Machine-learning estimates, not calculations

ScGe(001)/Li(100) interface
functional: surrogate r²SCAN+rVV10
interface separation energy: 1.5 J/m^2

NbAu$_2$(10$\bar{1}$0)/SrPd$_2$(100) interface
functional: surrogate r²SCAN+rVV10
interface separation energy: 3.4 J/m^2

Pt(100)/AgCd$_2$GaS$_4$(010) interface
functional: surrogate r²SCAN+rVV10
remark: this method failed a lab check: work of separation
interface separation energy: 1.9 J/m^2

Pm-3m TbZn(110) on P3121 AlAsO4(01-12)
functional: surrogate r²SCAN+rVV10
remark: this method failed a lab check: work of separation
interface separation energy: 2.6 J/m^2